At the ML-HSE06 level, substitutional thallium on the barium site in barium difluoride (BaF2) (Fm-3m, cubic) (remark: further charges may be stable) shows a transition level above valence band (0/-1) of 4.7 eV.